tetragonal InYN2 (I-42d, No. 122) | ML-HSE | high-frequency relative permittivity 5.81
ScTi electrode on amorphous HfSiO4 | ML-r²SCAN (remark: a learned potential made the glass) | work per unit area to separate the interface without relaxation 3.45 J/m²
amorphous SiO2/HfO2 with an oxide layer of 50% Y and 50% Zr | ML-r²SCAN (remark: a learned potential made the glass; this method failed a lab check; the HfO2 is largely crystalline) | threshold-voltage change (ΔVTH) -0.230 V
tetragonal KAl2PSe2 (P-4m2, No. 115) | ML-r²SCAN | estimated bandgap 2.17 eV
monoclinic La3Co3Bi (P21/m, No. 11), V_Bi⁰ center, at the Bi-rich extreme | ML-r²SCAN | E_f 2.76 eV
P4/mmm CoPt(001) on Fm-3m RbBr(110) | ML-r²SCAN+rVV10 (remark: this method failed a lab check) | work of separation per unit area 0.55 J/m²
amorphous CaTiO3/4H-SiC heterojunction | ML-r²SCAN with hybrid band edges (remark: a learned potential made the glass; this method failed a lab check) | conduction band discontinuity (CaTiO3 minus 4H-SiC) -0.19 eV
monolayer MoSi2N4 on ZrN(100) | ML-r²SCAN+rVV10 with HSE06 band edges (remark: this method failed a lab check) | barrier height ΦBn -0.14 eV
CaNiIrSi2 (C2/m) | ML-r²SCAN | estimated bandgap 0.00 eV
orthorhombic Rb2Hg3S4 (Ibam, No. 72) | ML-r²SCAN | high-frequency relative permittivity 5.02
monolayer BiOBr on Pb(100) | ML-r²SCAN+rVV10 | energy per unit area to separate the interface into unrelaxed slabs 0.27 J/m²
amorphous Si77Mg23 oxynitride with 12% N | an ML model of a learned potential | dens. 2.47 g/cm^3